Estimates, from a fitted model

We take the ML-estimated lattice contribution to the thermal conductivity of GeBi2O4 to be 2.81 W/(m K).